Within ML-DFT-r2SCAN, BaGeN2 (space group P41212) (remark: without LO-TO splitting) is found to have a maximum zone-center phonon frequency (no LO-TO splitting) of 825 cm⁻¹.

Ba2V2O7 (space group P21/c) was studied in ML-DFT-r2SCAN (remark: without LO-TO splitting), where its maximum zone-center phonon frequency (no LO-TO splitting) equals 962 cm⁻¹.

Ba2YZnSbO3 (space group Pbcm) was studied in ML-r2SCANh (remark: without LO-TO splitting), where its maximum zone-center phonon frequency (no LO-TO splitting) equals 569 cm⁻¹.

Within ML-r2SCAN+U, Y3MgTi3H3O12 (space group P2) (remark: without LO-TO splitting) is found to have a maximum zone-center phonon frequency (no LO-TO splitting) of 3175 cm⁻¹.

Within ML-DFT-r2SCAN, YAg3Se3 (space group P-31m) (remark: without LO-TO splitting) is found to have a maximum zone-center phonon frequency (no LO-TO splitting) of 195 cm⁻¹.

Within ML-DFT-r2SCAN, PbPtS (space group P213) (remark: without LO-TO splitting) is found to have a maximum zone-center phonon frequency (no LO-TO splitting) of 289 cm⁻¹.

Within ML-DFT-r2SCAN, BiPdIr2O6 (space group Cmmm) (remark: without LO-TO splitting) is found to have a maximum zone-center phonon frequency (no LO-TO splitting) of 682 cm⁻¹.

Within ML-DFT-r2SCAN, RbSc2Ag3Se4S (space group Cc) (remark: without LO-TO splitting) is found to have a maximum zone-center phonon frequency (no LO-TO splitting) of 307 cm⁻¹.